Estimated by a model fitted to DFT

I41md TaP (001) on top of I4/m Nb21S8 (100) | surrogate r²SCAN+rVV10 | work of separation: 4.5 J/m²
I-43d Cu15Si4 (100) on top of Im-3m Li (100) | surrogate r²SCAN+rVV10 | work of separation: 2.1 J/m²
Pm-3n Nb3Ge (110) on top of Fm-3m InTe (110) | surrogate r²SCAN+rVV10 | work of separation: 2.5 J/m²
Fm-3m Ca (111) on top of Pm-3m YbIn (100) | surrogate r²SCAN+rVV10 | work of separation: 1.9 J/m²
R-3 Ba2BiSbO6 (10-14) on top of Fm-3m KI (110) | surrogate r²SCAN+rVV10 | work of separation: 0.4 J/m²
interface between Bi (0001) and Si2N2O (010) (sinoite type) | surrogate r²SCAN+rVV10 (remark: this method failed its lab check) | work of separation: 0.4 J/m²
Fd-3m LaPt2 (110) on top of Im-3m Ta (110) | surrogate r²SCAN+rVV10 | work of separation: 3.9 J/m²
Fm-3m Co2MnSi (111) on top of Fm-3m PtSn2 (111) | surrogate r²SCAN+rVV10 | work of separation: 2.7 J/m²
P21/c MoO2 (10-1) on top of Fm-3m Li2S (110) | surrogate r²SCAN+rVV10 (remark: this method failed a lab check: work of separation) | work of separation: 0.8 J/m²
Pm-3m LaPd3 (110) on top of P63mc MoN (10-10) | surrogate r²SCAN+rVV10 | work of separation: 2.9 J/m²
P63/mmc AuSn (10-11) on top of Fm-3m ZrN (100) | surrogate r²SCAN+rVV10 | work of separation: 1.7 J/m²
Cmcm ZrTe5 (010) on top of Amm2 La4O4Se3 (100) | surrogate r²SCAN+rVV10 (remark: this method failed a lab check: work of separation) | work of separation: 0.5 J/m²
R-3m RbTbSe2(10-14) on C2/m As2Te3(001) | surrogate r²SCAN+rVV10 | work of separation: 0.3 J/m²
interface between Rh (001) and Al-terminated Nb2AlC (0001) (211 MAX type) | surrogate r²SCAN+rVV10 (remark: this method has passed no lab check, and failed one on pairs that react) | work of separation: 5.8 J/m²
I4/mmm NbPd3 (112) on top of P63/mmc Al5C3N (0001) | surrogate r²SCAN+rVV10 (remark: this method failed a lab check: work of separation) | work of separation: 2 J/m²
Fm-3m Cs2SnCl6 (111) on top of P-3m1 HfS2 (0001) | surrogate r²SCAN+rVV10 | work of separation: 0.2 J/m²